Task: estimate the ML-DFT-r2SCAN result for a-Si0.54Y0.34Ta0.12O1.89 (remark: a learned potential made the glass).
Answer: estimated gap with tail states 4.24 eV

Task: estimate the ML-DFT-HSE06 result for a-Si0.81Sc0.19O1.91 (remark: a learned potential made the glass).
Answer: estimated gap with tail states 5.79 eV

Q: What does ML-DFT-HSE06 give for amorphous Si62Mg33Sr5 oxide (remark: a learned potential made the glass)?
A: The estimated gap with tail states is 5.48 eV.

Q: What does ML-DFT-HSE06 give for a-La0.48Al0.28Si0.24O1.62 (remark: a learned potential made the glass)?
A: The estimated gap with tail states is 5.45 eV.

Q: What does ML-DFT-HSE06 give for a-Te0.44Ge0.31Se0.16Si0.09 (remark: a learned potential made the glass)?
A: The estimated gap without tail states is 1.48 eV.

Q: What does ML-r2SCAN+D3 give for amorphous As31Te51Se18 (remark: a learned potential made the glass)?
A: The estimated gap without tail states is 1.09 eV.

Task: estimate the ML-DFT-HSE06 result for a-Al0.57Si0.43O1.71 (remark: a learned potential made the glass).
Answer: estimated gap with tail states 5.63 eV

Task: estimate the ML-DFT-r2SCAN result for amorphous aluminum titanium oxynitride (Ti/(Al+Ti) = 0.14, N/(N+O) = 0.05) (remark: a learned potential made the glass).
Answer: estimated gap with tail states 2.86 eV

Task: estimate the ML-DFT-r2SCAN result for amorphous Mg41As36Al23 oxide (remark: a learned potential made the glass).
Answer: estimated gap with tail states 3.60 eV

Q: What does ML-DFT-HSE06 give for a-Se0.64S0.17Ga0.12Sb0.07 (remark: a learned potential made the glass)?
A: The estimated gap without tail states is 1.76 eV.

Task: estimate the ML-DFT-HSE06 result for a-Al0.55Mg0.26Si0.19O1.47 (remark: a learned potential made the glass).
Answer: estimated gap with tail states 5.15 eV

Task: estimate the ML-DFT-HSE06 result for melt-quenched amorphous Si0.81Ta0.1Y0.09Ox (remark: a learned potential made the glass).
Answer: estimated gap with tail states 5.54 eV

Task: estimate the ML-DFT-HSE06 result for amorphous silicon magnesium oxynitride (Mg/(Si+Mg) = 0.16, N/(N+O) = 0.18) (remark: a learned potential made the glass).
Answer: estimated gap with tail states 4.79 eV

Q: What does ML-DFT-r2SCAN give for amorphous germanium aluminum oxynitride (Al/(Ge+Al) = 0.15, N/(N+O) = 0.3) (remark: a learned potential made the glass)?
A: The estimated gap with tail states is 2.73 eV.

Q: What does ML-DFT-HSE06 give for a-S0.68Ge0.15Se0.1Si0.07 (remark: a learned potential made the glass)?
A: The estimated gap without tail states is 3.07 eV.

Task: estimate the ML-DFT-HSE06 result for amorphous silicon lanthanum aluminum oxynitride (La/(Si+La+Al) = 0.17, Al/(Si+La+Al) = 0.05, N/(N+O) = 0.26) (remark: a learned potential made the glass).
Answer: estimated gap with tail states 4.57 eV

Task: estimate the ML-r2SCAN+D3 result for amorphous Ge30Si15Te30Se25 (remark: a learned potential made the glass).
Answer: estimated gap without tail states 1.30 eV

Q: What does ML-DFT-HSE06 give for a-Se0.36Si0.34S0.3 (remark: a learned potential made the glass)?
A: The estimated gap without tail states is 3.28 eV.

Q: What does ML-r2SCAN+D3 give for a-Se0.66As0.28Ge0.06 (remark: a learned potential made the glass)?
A: The estimated gap without tail states is 1.73 eV.

Q: What does ML-DFT-HSE06 give for a-Ge0.39Te0.24Si0.19S0.18 (remark: a learned potential made the glass)?
A: The estimated gap without tail states is 1.59 eV.

Q: What does ML-DFT-r2SCAN give for amorphous silicon aluminum oxynitride (Al/(Si+Al) = 0.43, N/(N+O) = 0.23) (remark: a learned potential made the glass)?
A: The estimated gap with tail states is 3.72 eV.

Task: estimate the ML-DFT-HSE06 result for a-Te0.77Si0.17Ge0.06 (remark: a learned potential made the glass).
Answer: estimated gap without tail states 1.46 eV

Task: estimate the ML-r2SCAN+D3 result for a-Se0.74As0.22Ga0.04 (remark: a learned potential made the glass).
Answer: estimated gap without tail states 1.53 eV

Q: What does ML-r2SCAN+D3 give for amorphous Ge20Ga7Te36S37 (remark: a learned potential made the glass)?
A: The estimated gap without tail states is 1.27 eV.

Task: estimate the ML-DFT-HSE06 result for amorphous As79La21 oxynitride with 36% N (remark: a learned potential made the glass).
Answer: estimated gap with tail states 3.45 eV

Task: estimate the ML-DFT-r2SCAN result for amorphous Al67As33 oxide (remark: a learned potential made the glass).
Answer: estimated gap with tail states 3.71 eV

Task: estimate the ML-DFT-r2SCAN result for amorphous silicon magnesium titanium oxynitride (Mg/(Si+Mg+Ti) = 0.38, Ti/(Si+Mg+Ti) = 0.08, N/(N+O) = 0.25) (remark: a learned potential made the glass).
Answer: estimated gap with tail states 2.45 eV

Q: What does ML-DFT-HSE06 give for amorphous silicon yttrium oxynitride (Y/(Si+Y) = 0.49, N/(N+O) = 0.16) (remark: a learned potential made the glass)?
A: The estimated gap with tail states is 4.73 eV.

Q: What does ML-DFT-HSE06 give for a-Si0.63La0.37O1.81 (remark: a learned potential made the glass)?
A: The estimated gap with tail states is 5.80 eV.

Q: What does ML-DFT-HSE06 give for amorphous Sc46Se43Ti11 oxynitride with 37% N (remark: a learned potential made the glass)?
A: The estimated gap with tail states is 3.14 eV.

Task: estimate the ML-DFT-HSE06 result for amorphous Sb19Si23Se27S31 (remark: a learned potential made the glass).
Answer: estimated gap without tail states 2.49 eV

Task: estimate the ML-DFT-r2SCAN result for a-Al0.67La0.24Si0.09O1.55 (remark: a learned potential made the glass).
Answer: estimated gap with tail states 4.20 eV